Output of a DFT surrogate for possibly hypothetical materials (not simulated directly)

- CsPI3 [P21/c]: ML-r2SCAN+rVV10 effective mass of electrons 1.13 m_e
- N7H13InO2 [P-1]: ML-r2SCAN+rVV10 effective mass of electrons 0.96 m_e